Q: What does ML-r2SCAN give for SbSc on an a-HfO2 substrate (remark: a learned potential made the glass)?
A: The unrelaxed work of separation is 2.02 J/m².

Q: What does ML-r2SCAN give for Rb3SeF7 (P4/mbm) (remark: without LO-TO splitting)?
A: The highest zone-center phonon frequency is 543 cm-1.

Q: What does ML-r2SCAN+rVV10 give for the (10-10) facet of LiMgAlF6 (lithium magnesium aluminum fluoride) (#150)?
A: The ionization energy is 9.39 eV.

Q: What does ML-r2SCAN give for Ba(OCN)I (Pnma)?
A: The electronic permittivity is 3.16.

Q: What does ML-HSE06 give for K2Nb(O2)F5 (#63)?
A: The predicted band gap is 4.94 eV.

Task: estimate the ML-r2SCAN result for Ca(HGeO3)2·H2O (#2).
Answer: bulk modulus 57 GPa

Q: What does ML-r2SCAN+rVV10 give for CuCaSnMgSiAs5 (P1) (temperature: 300)?
A: The mean lattice thermal conductivity with one isotope of each element at 300 K by the Boltzmann equation in r2SCAN is 1.68 W/(m K).

Q: What does ML-r2SCAN+rVV10 give for La2OS2 (#164) (remark: without LO-TO splitting)?
A: The highest zone-center phonon frequency is 387 cm-1.

Task: estimate the ML-r2SCAN result for the Al(W) alloy at 850 K.
Answer: free energy of segregation to grain boundaries -0.35 eV

Q: What does ML-r2SCAN give for the Mg-Sc-Be-Os compound MgScBe16Os8 (#225)?
A: The shear modulus is 125 GPa.

Task: estimate the ML-r2SCAN+rVV10 result for a film of Nb (110) on BeO (10−10) (remark: this method failed a lab check).
Answer: work of separation 1.08 J/m²

Task: estimate the ML model of the study of a defect (r2SCAN, against HSE06's band edges) result for Co incorporated on the Sn sublattice in TiSn7O16 (titanium tin oxide) (#71) (remark: further charges may be stable).
Answer: defect's formation energy in mid-gap, under the growth that favours it 1.59 eV